Estimates, from a fitted model

Table. ML-estimated mean atomic volume [Å³].
As2Ti is 16.80
Bi4S3Sr is 28.6
NdS2Tl is 27.3
Ca5F7N is 14.42
RbGdSe0.1S1.9 is 27.9
CCu4N2SiYb2 is 12.63
HgH2C2N3Cl is 14.26
Cl4Hg4Na2S3 is 24.9
AsK2LiO4 (P21/m, No. 11) is 15.25
CoH4C6O2Cl2 is 13.26
O4Pd4Pr3 is 16.00
Cu3HfO8S is 12.17
As3Eu3Li3Mo2S16 is 22.0
Ge2O7Rb2Zr (C2/c, No. 15) is 15.48
Ba2HfSe2Te2 is 33.0
Rh2TeS is 16.92